compound  space group  method  mean linear thermal expansion at 300 K by r2SCAN [10⁻⁶/K]
As2Ba2Cd  Cmc21  ML-r2SCAN+rVV10, quasi-harmonic to first order  13.5
AlBiO3  Cc  ML-r2SCAN, quasi-harmonic to first order  7.1